These calculated values have been blurred a little, so none is exact

Q: What does approximate HSE06 give for the aluminum-hydrogen pair (Al_Zr–H_i) in m-zirconium oxide (remark: the host may rearrange around Al_Zr–H_i(+2))?
A: The (+2/+1) defect level below the bottom of the conduction band is 4.77 eV.

Q: What does approximate HSE06 give for the chlorine-vacancy pair (Cl_Te–Va_Te) in sphalerite-type cadmium(II) telluride (remark: the host may rearrange around Cl_Te–v_Te(+1))?
A: The (+3/+1) defect level below the bottom of the conduction band is 0.66 eV.